Ba8MgZrScAu7 (#10) by ML-r2SCAN meta-GGA -> free-carrier plasma frequency 2.02 eV